Estimates, from a fitted model

Columns: ML-estimated band gap [eV]; ML-estimated formation energy [eV atom⁻¹]; ML-estimated shear modulus [GPa]; ML-estimated atomic volume Ω [Å³]; ML-estimated bulk modulus [GPa]
Sr3Ti2O5F3.96Cl0.04 [I4/mmm], 3.5, -3.66, 52, 12.80, 101
Tl2CoP0.01H12S1.99O14, 3.7, -1.16, 10.6, 11.01, 25.7
Ba3Sc0.08Sb1.92S7, 2.2, -1.44, 16.1, 28.3, 31.7
Ba3Ho2F12, 9.8, -4.32, 31.1, 15.43, 65
Na2HfTeO6, 3.6, -2.33, 89, 11.85, 140
Y0.37Nd0.63ScO3, 5.5, -3.89, 88, 12.77, 174
LaScTe3 [Pnma], 0.48, -1.59, 25.9, 30.8, 50
HoFeSn3O6, 1.5, -2.07, 31.6, 15.74, 66
KSb3(WO6)2, 3.3, -1.91, 33.8, 14.66, 59
Ba6Gd2Ca3S5O19, 4.5, -2.84, 36.1, 16.29, 72
Lu2Ir4Se11, 0.9, -0.80, 39.8, 20.7, 86
LiNb0.9Ta0.1O3, 3.9, -2.80, 64, 10.61, 122
Ga0.71Sb1.29Te0.003, 0.51, -0.15, 28.3, 28.2, 47.5
Tm0.04Gd1.96Te3, 0.67, -1.59, 26.8, 31.2, 54
Li6Zn3P4Se16, 2.4, -0.72, 15.1, 23.1, 30.4
Li3AsSe3, 2.2, -0.94, 11.9, 21.3, 24.3
BiI0.08Br0.92, 0.32, -0.49, 7.1, 34.5, 19.2
Pd(BCl4)Cl, 2.4, -0.91, 5.9, 24.4, 10.3
K3YbAs2O8, 3.6, -2.32, 29.3, 15.68, 57
RbHg4Ga5Se12, 1.8, -0.62, 17.0, 26.5, 32.6
Mn2CoS3, 1.7, -0.82, 31.5, 17.78, 66
V0.55Ta0.45S2, 0.66, -1.08, 29.6, 18.65, 49.9
K6Ta2.9Nb1.1S22, 1.9, -0.99, 10.7, 25.3, 19.1
B0.8Ba0.2N, 4.0, -1.29, 58, 11.53, 100
KHoTe2, 2.4, -1.58, 18.8, 34.8, 30.4
GeTeSe, 1.1, -0.22, 12.2, 29.5, 21.3
BaSiTe4Cu2, 1.5, -0.62, 19.1, 29.4, 38.2
Mn4As2Br3, 2.2, -0.74, 14.8, 23.5, 25.5
Y2SnN2O2, 2.5, -2.21, 69, 14.28, 148
La1.5VNiPt0.5O6, 1.7, -2.61, 52, 12.56, 137
Sr8Al10B12O41, 5.9, -3.18, 34.8, 13.03, 85
KBiMo2S3, 0.70, -0.81, 18.7, 23.4, 32.6